Machine-learning estimates, not calculations

[ML-r²SCAN+rVV10] C2/m CuAl(11-2) on Pm-3m TiRe(100): work of separation = 4.35 J/m²
[ML-r²SCAN+rVV10] Ta2C(0001) (P-3m1) on a Zr(10-10) (P6_3/mmc) substrate: work of separation = 4.82 J/m²
[ML-r²SCAN+rVV10] Ga2Te5(121) (I4/m) on a HfSe3(001) (P2_1/m) substrate: work of separation = 0.24 J/m²
[ML-r²SCAN+rVV10] Nb5B6(010) (Cmmm) on a TbAs(100) (Fm-3m) substrate: work of separation = 2.55 J/m²
[ML-r²SCAN+rVV10] ZrRh3(100) (Pm-3m) on an AuBr(001) (P4_2/ncm) substrate (remark: this method failed a lab check: work of separation): work of separation = 1.36 J/m²
[ML-r²SCAN+rVV10] Al(100) (Fm-3m) on a PtTe2(0001) (P-3m1) substrate: work of separation = 0.74 J/m²
[ML-r²SCAN+rVV10] Fe2B(211) (I4/mcm) on a ScN(100) (Fm-3m) substrate (remark: this method failed a lab check: work of separation): work of separation = 2.13 J/m²
[ML-r²SCAN+rVV10] Ta2Te3(20-1) (C2/m) on a ZnGa2S4(100) (I-4) substrate (remark: this method failed a lab check: work of separation): work of separation = 0.21 J/m²
[ML-r²SCAN+rVV10] B(10-11) (R-3m) on a GaSb(111)A (F-43m) substrate: work of separation = 1.82 J/m²
[ML-r²SCAN+rVV10] R-3m TlSbTe2(0001) on Fd-3m Si(100): work of separation = 0.68 J/m²
[ML-r²SCAN+rVV10] P6422 TaSi2(0001) on R-3m RbHoSe2(0001) (remark: this method failed a lab check: work of separation): work of separation = 0.3 J/m²
[ML-r²SCAN+rVV10] Li(100) (Im-3m) on a SrF2(111) (Fm-3m) substrate (remark: this method failed a lab check: work of separation): work of separation = 0.61 J/m²
[ML-r²SCAN+rVV10] Zn2SnO4(011) (Imma) [spinel (111)] on a Sc2O2S(0001) (P6_3/mmc) substrate: work of separation = 2.01 J/m²
[ML-r²SCAN+rVV10] WC(10-11) (P-6m2) on an AgAlS2(110) (I-42d) substrate (remark: this method failed a lab check: work of separation): work of separation = 2.09 J/m²
[ML-r²SCAN+rVV10] Pt(001) on TiSi2(111) (C54 structure) (remark: this method has passed no lab check, and failed one on pairs that react): work of separation = 4.56 J/m²
[ML-r²SCAN+rVV10] PbCl2(001) (Pnma) on a Sr2TiO4(001) (I4/mmm) substrate: work of separation = 0.57 J/m²